Machine-learning estimates, not calculations

ZrO2, +2 state of the interstitial Cd atom, tetragonal by ML-predicted r2SCAN => migration energy 1.76 eV